Rough figures, taken from calculations and perturbed at random

crystal & symmetry & system & method & remark & result \\
\hline
ordered Hf$_{0.5}$Zr$_{0.5}$O$_{2}$ & #7 & aluminum atom occupying a hafnium lattice site adjacent to an aluminum atom occupying a zirconium lattice site, an ordered alloy & approximate HSE06 & the host may rearrange around Al_Hf–Al_Zr(0) & pairing energy (positive = bound) for neutral pair from neutral constituents 1.65 eV \\
AlN & - & carbon atom occupying a nitrogen lattice site adjacent to a vacancy on the nitrogen sublattice & approximate HSE06 & - & pairing energy (positive = bound) for (C$_{N}$–V$_{N}$)$^{3+}$ formed from C$_{N}^{0}$ + V$_{N}^{3+}$ 0.63 eV \\
β-Ga2O3 & C2/m & Al on Ga's site next to S on O's site & approximate HSE06 & Al_Ga–S_O(+6) can rearrange into a lower defect; Al_Ga–S_O(+6) may not be converged; the host may rearrange around Al_Ga–S_O(+6); S_O(+4) may not be converged; the host may rearrange around S_O(+4) & pairing energy (positive = bound) for (Al$_{Ga}$–S$_{O}$)$^{6+}$ formed from Al$_{Ga}^{0}$ + S$_{O}^{4+}$ + 2 h⁺ 0.72 eV \\
Si & - & tin–vacancy pair & approximate HSE06 & the host may rearrange around v_Si(-2) & pairing energy (positive = bound) for (Sn$_{Si}$–V$_{Si}$)$^{2-}$ formed from Sn$_{Si}^{0}$ + V$_{Si}^{2-}$ 1.26 eV \\
alpha-Al$_{2}$O$_{3}$ & #167 & chlorine atom occupying an oxygen lattice site adjacent to a fluorine atom occupying an oxygen lattice site & approximate HSE06 & - & pairing energy (positive = bound) for (Cl$_{O}$–F$_{O}$)$^{2+}$ formed from Cl$_{O}^{+}$ + F$_{O}^{+}$ 0.08 eV \\
rutile SnO$_{2}$ & #136 & aluminum atom occupying a tin lattice site adjacent to an antimony atom occupying a tin lattice site & approximate HSE06 & - & pairing energy (positive = bound) for (Al$_{Sn}$–Sb$_{Sn}$)$^{0}$ formed from Al$_{Sn}^{-}$ + Sb$_{Sn}^{+}$ 0.49 eV \\
low quartz (SiO$_{2}$) & - & native oxygen interstitial adjacent to a native oxygen interstitial & approximate HSE06 & - & pairing energy (positive = bound) for (O$_{i}$–O$_{i}$)$^{2-}$ formed from O$_{i}^{-}$ + O$_{i}^{-}$ 0.77 eV \\
zincblende BN & - & sulfur atom occupying a nitrogen lattice site adjacent to a vacancy on the boron sublattice & approximate HSE06 & S_N–v_B(0) has rearranged away from the named sites & pairing energy (positive = bound) for neutral pair from neutral constituents 7.56 eV \\